Surrogate-model predictions

a film of tetragonal TiAl(101) on cubic ZrO2(110) was studied in ML-estimated r2SCAN+rVV10 (remark: this method failed a lab check: work of separation), where its ideal work of separation (W_sep) equals 1.9 J m-2.
Within ML-estimated r2SCAN+rVV10, a film of cubic BeS(110) on orthorhombic CaSO4(001) is found to have an ideal work of separation (W_sep) of 0.3 J m-2.
Within ML-estimated r2SCAN+rVV10, a film of tetragonal TiH2(101) on rhombohedral In6WO12(0001) (remark: this method failed a lab check: work of separation) is found to have an ideal work of separation (W_sep) of 1.8 J m-2.
Within ML-estimated r2SCAN+rVV10, a film of cubic MgAu(100) on cubic ZrN(100) is found to have an ideal work of separation (W_sep) of 2.3 J m-2.
Ru(0001) in contact with WC-terminated ζ-Fe2N-structured W2C(110) was studied in ML-estimated r2SCAN+rVV10 (remark: this method has passed no lab check, and failed one on pairs that react), where its separation work equals 4.9 J m-2.
a film of cubic SrF2(111) on cubic Rb2S(111) was studied in ML-estimated r2SCAN+rVV10, where its ideal work of separation (W_sep) equals 0.2 J m-2.
a film of hexagonal Cd(10-10) on monoclinic V2Se9(110) was studied in ML-estimated r2SCAN+rVV10 (remark: this method failed a lab check: work of separation), where its ideal work of separation (W_sep) equals 0.9 J m-2.
Within ML-estimated r2SCAN+rVV10, a film of tetragonal HfH2(101) on hexagonal K3As(0001) (remark: this method failed a lab check: work of separation) is found to have an ideal work of separation (W_sep) of 0.4 J m-2.
Within ML-estimated r2SCAN+rVV10, a film of cubic SrTl(110) on tetragonal TaTe4(100) is found to have an ideal work of separation (W_sep) of 1.1 J m-2.
a film of monoclinic MoTe2(001) on tetragonal BaMoO4(101) was studied in ML-estimated r2SCAN+rVV10 (remark: this method failed a lab check: work of separation), where its ideal work of separation (W_sep) equals 0.3 J m-2.
a film of cubic ThTe(110) on hexagonal ZnO(10-10) was studied in ML-estimated r2SCAN+rVV10 (remark: this method failed a lab check: work of separation), where its ideal work of separation (W_sep) equals 2.1 J m-2.
a film of cubic TiN(100) on rhombohedral B6As(10-11) was studied in ML-estimated r2SCAN+rVV10 (remark: this method failed a lab check: work of separation), where its ideal work of separation (W_sep) equals 1.5 J m-2.
Within ML-estimated r2SCAN+rVV10, a film of hexagonal NbGe2(10-10) on cubic HfRu(110) is found to have an ideal work of separation (W_sep) of 3.4 J m-2.
a film of rhombohedral KHoS2(10-14) on cubic TaRuSb(110) was studied in ML-estimated r2SCAN+rVV10, where its ideal work of separation (W_sep) equals 1.1 J m-2.
a film of rhombohedral Sr2NI(10-14) on cubic BaSnO3(110) was studied in ML-estimated r2SCAN+rVV10, where its ideal work of separation (W_sep) equals 0.9 J m-2.
a film of orthorhombic Cu2GeTe3(010) on cubic Rh(111) was studied in ML-estimated r2SCAN+rVV10, where its ideal work of separation (W_sep) equals 2 J m-2.
Within ML-estimated r2SCAN+rVV10, a film of orthorhombic PtGe2(010) on cubic NdTe(100) is found to have an ideal work of separation (W_sep) of 1.4 J m-2.
Within ML-estimated r2SCAN+rVV10, Fm-3m HoS(100) on Fd-3m C(100) (remark: this method failed a lab check: work of separation) is found to have an ideal work of separation (W_sep) of 2.1 J m-2.
a film of cubic CoGa(110) on cubic Pt(100) was studied in ML-estimated r2SCAN+rVV10, where its ideal work of separation (W_sep) equals 4.3 J m-2.
Within ML-estimated r2SCAN+rVV10, a film of tetragonal V3B2(100) on rhombohedral CaSnF6(01-12) (remark: this method failed a lab check: work of separation) is found to have an ideal work of separation (W_sep) of 2.4 J m-2.
Within ML-estimated r2SCAN+rVV10, a film of cubic ScAl3(100) on rhombohedral PtCoO2(0001) is found to have an ideal work of separation (W_sep) of 6.5 J m-2.
Within ML-estimated r2SCAN+rVV10, a film of rhombohedral NiS(11-20) on orthorhombic Ir3Si4(100) is found to have an ideal work of separation (W_sep) of 1.7 J m-2.
a film of cubic NiSi2(111) on monoclinic TaAs2(20-1) was studied in ML-estimated r2SCAN+rVV10, where its ideal work of separation (W_sep) equals 1.8 J m-2.
a film of tetragonal ZnSnAs2(110) on tetragonal KInTe2(110) was studied in ML-estimated r2SCAN+rVV10, where its ideal work of separation (W_sep) equals 0.9 J m-2.
a film of cubic Th(111) on cubic LiGa(110) was studied in ML-estimated r2SCAN+rVV10, where its ideal work of separation (W_sep) equals 1.8 J m-2.
a film of cubic ZrRu(100) on cubic PaIr3(100) was studied in ML-estimated r2SCAN+rVV10, where its ideal work of separation (W_sep) equals 5.7 J m-2.
Within ML-estimated r2SCAN+rVV10, Au(111) in contact with rock salt-structured CaO(110) (remark: this method failed a lab check: a work of adhesion's change between two substrates) is found to have a separation work of 1.1 J m-2.
Ibam Ba2ZnBi2(010) on P3221 SiO2(01-11) was studied in ML-estimated r2SCAN+rVV10, where its ideal work of separation (W_sep) equals 1 J m-2.
a film of hexagonal NbSi2(10-10) on cubic Al(100) was studied in ML-estimated r2SCAN+rVV10, where its ideal work of separation (W_sep) equals 2.6 J m-2.
Within ML-estimated r2SCAN+rVV10, a film of monoclinic MoO2(010) on cubic GaAs(110) (remark: this method failed a lab check: work of separation) is found to have an ideal work of separation (W_sep) of 0.7 J m-2.
Within ML-estimated r2SCAN+rVV10, Pm-3m YPd3(111) on P-3m1 HfTe2(0001) is found to have an ideal work of separation (W_sep) of 1.3 J m-2.
Within ML-estimated r2SCAN+rVV10, Be(0001) in contact with MnP-structured PtSi(111) (remark: this method has passed no lab check, and failed one on pairs that react) is found to have a separation work of 2.4 J m-2.